Estimates only: a machine-learned model predicted what each named method would give, and no value below is a calculation or measurement. Some random noise has been added.

The surrogate HSE06 number for the binding energy of the added interstitial of the Ni interstitial added to a vacancy whose nearest neighbours include one Al in Ge (remark: all defects neutral) is 2.73 eV.
If you need the solute segregation energy (energy with the dopant at its preferred interface site less that with it in the semiconductor) for a substitutional S atom at the HfRh (relaxed from COD 1522742)/Si(111) interface (remark: an idealized interface), surrogate r2SCAN gives -2.04 eV.
Entry for monoclinic HfO2 with substitutional N on the O site sitting right next to a single Ru interstitial: surrogate HSE06 binding energy (neutral pair relative to its separate neutral parts, positive if bound) = 4.05 eV.
In surrogate r2SCAN+rVV10, the relaxed work of separation associated with Au(111) bonded to MoN-ended MoN(11-20) (δ-MoN structure) with O at 2/3 monolayer coverage in between (remark: this method has passed no lab check, and failed one on pairs that react) is 0.3 J/m2.
Method: surrogate r2SCAN; property: segregation energy (final minus initial energy as the dopant leaves the semiconductor interior for the best interface site); structure: one C atom in an interstitial position at the interface between Mn5Ge3 and SiGe(110) (remark: an idealized interface); value: -2.1 eV.
Surrogate HSE06 | a pair of adjacent defects in α-Al2O3 comprising a single Se atom replacing O and Ni substituting for Al (remark: all defects neutral) | binding energy | 1.65 eV
Using surrogate r2SCAN+rVV10, we find that the relaxed separation energy per unit area for Pt(111) on A-type sesquioxide-type La2O3(0001) with N at 5.3 atoms per nm² where the two meet (remark: this method failed a lab check: a work of adhesion's change between two substrates) is about 1.20 J/m2.
The short answer is that the surrogate HSE06 neutral-pair binding energy (positive when the pair is more stable than its separate neutral parts) for the nearest-neighbour pair of Se at a site normally held by Ge and a single La atom replacing Ge in Ge is 2.06 eV.
The pairwise binding energy for a complex of the vanadium interstitial and substitutional Mn on the Ge site at nearest-neighbour separation in Ge (Fd-3m) (remark: all defects neutral), according to surrogate HSE06, is 3.0 eV.
Turning to the Au(001)/scheelite-type CaMoO4(001) interface with S at a coverage of 0.92 ML (remark: this method failed a lab check: a work of adhesion's change between two substrates), the surrogate r2SCAN+rVV10 relaxed separation work amounts to 0.41 J/m².
For a system consisting of the Cu interstitial and the La-on-Si substitution in adjacent positions in the SiGe (F-43m) lattice (remark: all defects neutral), the surrogate HSE06 defect-pair binding energy is 2.2 eV.
Our surrogate HSE06 estimate of the neutral-pair binding energy for the nearest-neighbour pair of Na at a site normally held by Si and a vacant C site in SiC (P63mc) is 5.2 eV.
With exchange and correlation described by surrogate HSE06, the pair binding energy (neutral charge states, negative if unbound) for the nearest-neighbour pair of the Al-on-Sn substitution and S at a site normally held by O in SnO2 is 1.1 eV.
Going by surrogate r2SCAN, the minimum segregation energy (interface minus semiconductor interior, at the most favourable site) for F at an interstitial site located at the Ge(001)/GdSi (FeB type) boundary (remark: an idealized interface) should be -4.2 eV.
